Estimates, from a fitted model

Table 1. Selected properties of Ta5Al2InC2. ML-estimated Young's modulus: 265 GPa

ML-estimated Young's modulus [Ni7Rh] = 230 GPa